Surrogate-model predictions

Within ML-predicted r2SCAN+rVV10, I4/m XeIF7(001) on P4/nmm SmSF(001) is found to have a work per unit area to separate the interface into two free surfaces of 0.35 J m⁻².
TiN(001) on Na2O(110) (antifluorite structure) was studied in ML-predicted r2SCAN+rVV10 (remark: this method failed a lab check: a work of adhesion's change between two substrates), where its reversible work per unit area to separate the interface into two free surfaces equals 1.14 J m⁻².
Within ML-predicted r2SCAN+rVV10, La(001) on Pd2Si(10−11) (Fe2P structure) (remark: this method has passed no lab check, and failed one on pairs that react) is found to have a reversible work per unit area to separate the interface into two free surfaces of 3.03 J m⁻².
P63/mmc Os(0001) on P63/mmc MoSe2(0001) was studied in ML-predicted r2SCAN+rVV10 (remark: this method failed a lab check: work of separation), where its work per unit area to separate the interface into two free surfaces equals 1.22 J m⁻².